Surrogate-model predictions for real and hypothetical materials:

With ML-HSE, we obtain for Ba$_{2}$Cu$_{8}$GdNbO$_{16}$Zr$_{2}$ in Pc a predicted band-gap energy of 1.84 eV. With ML-r²SCAN+rVV10, we obtain for 1L-PtTe$_{2}$/Zn(0001) a rigid work of separation of 0.58 J/m2. Calculations on Al0.4375Ga0.5625Sb/Hg0.4375Cd0.1875Mg0.375Se on GaSb(001) with ML-HSE06+SOC (remark: this method failed a lab check) yield a conduction-band edge of the second layer above that of the first layer of -1.11 eV. Calculations on Cu vacancy in CaCu2GeS4 in P3221 with ML-r²SCAN with HSE06 band edges (remark: further charges may be stable) yield a (-/0) defect level above the top of the valence band of 0.11 eV. With an ML model of a dielectric-dependent hybrid+SOC, we obtain for the Sr$_{0.5}$Ca$_{0.5}$SnO$_{3}$/K$_{0.5}$Na$_{0.5}$Ta$_{0.5}$Nb$_{0.5}$O$_{3}$ heterojunction on a (001) La$_{0.5}$Y$_{0.5}$Ga$_{0.5}$Sc$_{0.5}$O$_{3}$ substrate (remark: this method failed a lab check) a conduction-band edge of the second layer above that of the first layer of -0.85 eV. Calculations on amorphous Ge–Sb–Te–S (24 at.% Ge, 17 at.% Sb, 16 at.% Te and 43 at.% S) with ML-r²SCAN with HSE06's shift (remark: a learned potential made the glass; this method failed a lab check) yield a predicted E$_{Tauc}$ of 1.16 eV. With ML-r²SCAN, we obtain for a-ZrO$_{2}$ with a MgPt overlayer (remark: a learned potential made the glass) an unrelaxed work of adhesion of 2.23 J/m2. Calculations on amorphous In–Ga–Te–Se (25 at.% In, 13 at.% Ga, 10 at.% Te and 52 at.% Se) with ML-r²SCAN+rVV10 (remark: a learned potential made the glass) yield a mass density of 5.36 g/cm³. Calculations on Ga$_{5}$La$_{3}$Pd$_{7}$SnY$_{2}$ in P2$_{1}$/m with ML-r²SCAN yield a K$_{0}$ of 97 GPa. Calculations on Br in Ta at 700 K with ML-r²SCAN yield a GB segregation free energy of -1.55 eV. With ML-r²SCAN+rVV10, we obtain for Cl$_{4}$Cs$_{2}$Hg in P4$_{3}$2$_{1}$2 a valence-band hole effective mass of 1.96 m_e. With ML-r²SCAN, we obtain for a-HfO$_{2}$ with a Be$_{3}$Mo overlayer (remark: a learned potential made the glass) an unrelaxed work of adhesion of 3.28 J/m2. With ML-r²SCAN, we obtain for Mg$_{15}$Pd$_{5}$ScY in C2 an E$_{form}$ of -0.39 eV atom⁻¹. With ML-r²SCAN, we obtain for As$_{2}$O$_{7}$SrZn(100) surface in P2$_{1}$/c a specific surface energy of 0.66 J/m2. Calculations on NbO$_{6}$SnV in Cm with ML-HSE yield a high-frequency dielectric constant of 4.81. With ML-r²SCAN with HSE06's shift, we obtain for amorphous Sn–As–Sb (30 at.% Sn, 46 at.% As and 24 at.% Sb) (remark: a learned potential made the glass; this method failed a lab check) a predicted E$_{Tauc}$ of 0.27 eV. With ML-HSE, we obtain for SSe$_{3}$Sr$_{4}$ in R$\bar{3}$m a predicted band-gap energy of 3.07 eV. Calculations on InNi4AgB2 in Fm-3m with ML-r²SCAN, from the Fermi surface yield an average Drude plasma frequency of 4.56 eV. With ML-r²SCAN+rVV10 with HSE06 band edges, we obtain for rhombohedral CaMgC$_{2}$O$_{6}$(10$\bar{1}$4)/hexagonal WSe$_{2}$(0001) a valence-band edge of the film above that of the substrate of -2.90 eV. With ML-r²SCAN+rVV10 with HSE06 band edges, we obtain for 1L-SnS$_{2}$/Re(0001) (remark: this method failed a lab check) a φ$_{Bn}$ of 0.83 eV. With ML-r²SCAN, we obtain for Au$_{2}$IrTi$_{2}$ in I4/mmm a plasma energy of 3.74 eV. With an ML model of a dielectric-dependent hybrid+SOC, we obtain for the LaScO$_{3}$/SrZr$_{0.75}$Hf$_{0.25}$O$_{3}$ heterojunction on a (001) Ba$_{0.5}$Pb$_{0.5}$Zr$_{0.5}$Ge$_{0.5}$O$_{3}$ substrate (remark: this method failed a lab check) a valence-band edge of the first layer above that of the second layer of 0.53 eV. With ML-r²SCAN, we obtain for an amorphous SiO$_{2}$/HfO$_{2}$ stack with an oxide layer whose cations are 75% vanadium and 25% zirconium (remark: a learned potential made the glass; this method failed a lab check; the HfO2 is largely crystalline) a threshold-voltage change (ΔV$_{TH}$) of -0.192 V. Calculations on AgCu$_{3}$Ni$_{2}$Pt in P$\bar{1}$ with ML-r²SCAN yield a predicted band-gap energy of 0.00 eV. With ML-r²SCAN+rVV10 with HSE06 band edges, we obtain for 1L-PdSe$_{2}$/Al(111) (remark: this method failed a lab check) a φ$_{Bn}$ of 0.93 eV. Calculations on FeInNbTi$_{2}$V$_{5}$W$_{4}$ in P3m1 with ML-r²SCAN yield a plasma energy of 2.70 eV. Calculations on Ga$_{2}$NTi$_{2}$(0001) surface in P6$_{3}$/mmc with ML-r²SCAN yield a specific surface energy of 1.26 J/m2. With ML-r²SCAN, we obtain for Ag$_{2}$Zn$_{5}$ in C2/m a predicted band-gap energy of 0.00 eV. With ML-r²SCAN, we obtain for Zr in the Ru matrix (T = 700 K) a GB segregation free energy of -0.62 eV. Calculations on a-Al$_{2}$O$_{3}$ with a Sn$_{3}$Ru overlayer with ML-r²SCAN (remark: a learned potential made the glass; this method failed a lab check) yield a Φ$_{m}$,eff of 4.27 eV. With ML-r²SCAN+rVV10 with HSE06 band edges, we obtain for a face-centered cubic Pt(110) contact to trigonal SiO$_{2}$(10$\bar{1}$0) (remark: this method failed a lab check) a φ$_{Bn}$ of 4.55 eV. Calculations on amorphous SiYAlO$_{x}$ (Si:Y:Al = 55:35:10) with ML-r²SCAN (remark: a learned potential made the glass) yield a per-atom formation energy of -3.25 eV atom⁻¹.